Learned estimates of DFT results for materials that may not exist

| crystal | symmetry | case | theory | remark | trap level E_t − E_v (+/0) [eV] |
|---|---|---|---|---|---|
| Lu2Sn2O7 | Fd-3m | F on O's site | ML-r²SCAN with HSE06 band edges | further charges may be stable | 4.18 |